| Compound | Symmetry | Functional | Imaginary part of the dielectric constant due to interband transitions at 0.75 eV |
|---|---|---|---|
| Ba14MgGa7Co3Pd28Au7 | I-4 | ML-r²SCAN | 36 |
| Ca₆Ni₇Al₁₆ | Fm3̄m | ML-r²SCAN | 48 |
| HfScTiAg | P4mm | ML-r²SCAN | 51 |
| La3RhSn2 | Pnma | ML-r²SCAN | 29 |
| Ba₃Ti₆Te₉S₇ | P6₃/mmc | ML-r²SCAN | 9 |
| In₆Co₁₄Sn₉Pt₂₁ | P4/mmm | ML-r²SCAN | 45 |
| BaZn₃Al₂ | Cmcm | ML-r²SCAN | 47 |
| Hf₂IrNi₈ | P4/mmm | ML-r²SCAN | 42 |
| LaGa2In2 | P4/nmm | ML-r²SCAN | 57 |
| ScTaGe | I4/mmm | ML-r²SCAN | 32 |
| PdCu | R3̄m | ML-r²SCAN | 35 |
| Ba₃Mg₄ | I4/mmm | ML-r²SCAN | 43 |
| Hf3Mg6Si3Pd4 | P4/n | ML-r²SCAN | 35 |
| Mg₂Ag₉Al | P2₁/m | ML-r²SCAN | 44 |
| SrZn₂ | C2/c | ML-r²SCAN | 49 |
| Sc₂TiIr₉ | P4/mmm | ML-r²SCAN | 53 |
| Sc3ZrBe2N6 | C2/m | ML-r²SCAN | 9 |
| LaNi₂Zn₁₀ | Fmmm | ML-r²SCAN | 65 |
| CaTi₇V₇Cu₇Ag₅ | Pm | ML-r²SCAN | 53 |
| LaPd10Zn2 | Fmmm | ML-r²SCAN | 50 |
| La8CrAuIr2 | Cmmm | ML-r²SCAN | 44 |
| Ca₂CuGe₃ | Fmmm | ML-r²SCAN | 17 |
| MgIrAg | P3m1 | ML-r²SCAN | 35 |
| Sr₅Hf₂MnAg₁₄ | C2/m | ML-r²SCAN | 48 |
| YbPtTi | F4̄3m | ML-r²SCAN+rVV10 | 39 |
| Sr₇Ca₂ZnIr₂ | R3 | ML-r²SCAN | 39 |
| Zr₆NbAu | I4/mmm | ML-r²SCAN | 70 |
| SrLaAgZn | F4̄3m | ML-r²SCAN | 44 |
| Hf₆Ni₃TeMo₆Se₂ | R3̄m | ML-r²SCAN | 35 |
| Hf₃Zr₁₀Ni₃Sb₂ | P6₃mc | ML-r²SCAN | 54 |
| Ta₂IrB₂ | C2/m | ML-r²SCAN | 50 |
| Y₂Ir₆In | P3̄m1 | ML-r²SCAN | 66 |